Surrogate-model predictions

Calculations on Fm-3m NiSi2(111) on Fd-3m Ag2MoO4(111) with ML-predicted r2SCAN+rVV10 (remark: this method failed a lab check: work of separation) yield a work of separation of 1.4 J/m².

Calculations on a trigonal Sc2C (01-11)/cubic YPt2 (111) junction with ML-predicted r2SCAN+rVV10 yield a work of separation of 3 J/m².

With ML-predicted r2SCAN+rVV10, we obtain for a cubic NaCl (110)/orthorhombic Sr3SiO (001) junction a work of separation of 0.6 J/m².

Calculations on a monoclinic CuAl (11-2)/cubic LaMg2 (110) junction with ML-predicted r2SCAN+rVV10 yield a work of separation of 2.6 J/m².

Calculations on a hexagonal HfB2 (11-20)/hexagonal Be (10-10) junction with ML-predicted r2SCAN+rVV10 yield a work of separation of 4.2 J/m².

With ML-predicted r2SCAN+rVV10, we obtain for an orthorhombic V2C (010)/rhombohedral RbHoS2 (0001) junction (remark: this method failed a lab check: work of separation) a work of separation of 0.4 J/m².

With ML-predicted r2SCAN+rVV10, we obtain for Pnma IrGe(001) on F-43m CuBr(110) (remark: this method failed a lab check: work of separation) a work of separation of 1 J/m².

Calculations on P6/mmm NbAu2(10-11) on Pm-3n Nb3Au(100) with ML-predicted r2SCAN+rVV10 yield a work of separation of 3.7 J/m².

With ML-predicted r2SCAN+rVV10, we obtain for a monoclinic Nb2Se3 (10-1)/cubic V (110) junction a work of separation of 2.6 J/m².

Calculations on a tetragonal MoO2 (101)/orthorhombic Hf3AlN (001) junction with ML-predicted r2SCAN+rVV10 yield a work of separation of 3.3 J/m².

Calculations on an orthorhombic NiSi (001)/orthorhombic NbB (010) junction with ML-predicted r2SCAN+rVV10 yield a work of separation of 4.2 J/m².

Calculations on I4/mmm ZrAl3(101) on Fm-3m NaCl(100) with ML-predicted r2SCAN+rVV10 (remark: this method failed a lab check: work of separation) yield a work of separation of 0.3 J/m².

With ML-predicted r2SCAN+rVV10, we obtain for a W (110) (Pm-3n)/tetragonal AgInS2 (110) junction (remark: this method failed a lab check: work of separation) a work of separation of 2.8 J/m².

Calculations on I4/mmm SrGa4(112) on Fm-3m TiC(100) with ML-predicted r2SCAN+rVV10 yield a work of separation of 1.6 J/m².

With ML-predicted r2SCAN+rVV10, we obtain for a tetragonal TiGa3 (112)/cubic InTe (111) junction a work of separation of 1.2 J/m².

With ML-predicted r2SCAN+rVV10, we obtain for a hexagonal La (0001)/cubic PrH2 (111) junction a work of separation of 1.5 J/m².

With ML-predicted r2SCAN+rVV10, we obtain for a hexagonal Pd2Si (0001)/cubic LaTe (100) junction a work of separation of 1.8 J/m².

With ML-predicted r2SCAN+rVV10, we obtain for a cubic Fe (110)/tetragonal Mo3B2 (100) junction a work of separation of 4.9 J/m².

Calculations on K (110) in contact with HfC (110) (rock salt type) with ML-predicted r2SCAN+rVV10 (remark: this method has passed no lab check, and failed one on pairs that react) yield a work of separation of 1.2 J/m².

With ML-predicted r2SCAN+rVV10, we obtain for a hexagonal RhTe (10-10)/tetragonal LaCuOSe (100) junction (remark: this method failed a lab check: work of separation) a work of separation of 0.6 J/m².

With ML-predicted r2SCAN+rVV10, we obtain for a hexagonal Ru2B3 (10-10)/orthorhombic Pb2OClF (001) junction (remark: this method failed a lab check: work of separation) a work of separation of 1.2 J/m².

With ML-predicted r2SCAN+rVV10, we obtain for TiN (001) in contact with TiSi (001) (FeB type) (remark: this method has passed no lab check, and failed one on pairs that react) a work of separation of 2.1 J/m².

With ML-predicted r2SCAN+rVV10, we obtain for Cmcm CrB(111) on P63mc CdBr2(0001) [4H polytype] (remark: this method failed a lab check: work of separation) a work of separation of 0.3 J/m².

With ML-predicted r2SCAN+rVV10, we obtain for Fm-3m Au(100) on R-3m KLaO2(10-14) (remark: this method failed a lab check: work of separation) a work of separation of 0.8 J/m².

With ML-predicted r2SCAN+rVV10, we obtain for a trigonal Co2AlSi2 (11-20)/tetragonal AlInP2 (100) [zincblende (110)] junction (remark: this method failed a lab check: work of separation) a work of separation of 1.8 J/m².

Calculations on a hexagonal TaB2 (10-12)/tetragonal IrO2 (110) junction with ML-predicted r2SCAN+rVV10 yield a work of separation of 4.3 J/m².

Calculations on a cubic TbTe (100)/cubic PrCd (100) junction with ML-predicted r2SCAN+rVV10 yield a work of separation of 1.4 J/m².

Calculations on a tetragonal TaMoN (001)/cubic TbHg (110) junction with ML-predicted r2SCAN+rVV10 yield a work of separation of 2.1 J/m².

Calculations on a hexagonal Zr2InN (0001)/cubic Xe (111) junction with ML-predicted r2SCAN+rVV10 (remark: this method failed a lab check: work of separation) yield a work of separation of 0.3 J/m².

With ML-predicted r2SCAN+rVV10, we obtain for a hexagonal Nb2AlC (0001)/hexagonal Os (0001) junction a work of separation of 6 J/m².

With ML-predicted r2SCAN+rVV10, we obtain for a trigonal SiTe2 (10-10)/monoclinic Al2O3 (100) junction (remark: this method failed a lab check: work of separation) a work of separation of 0.2 J/m².

Calculations on a cubic Co2FeAl (110)/tetragonal Ir3Si (110) junction with ML-predicted r2SCAN+rVV10 yield a work of separation of 4.9 J/m².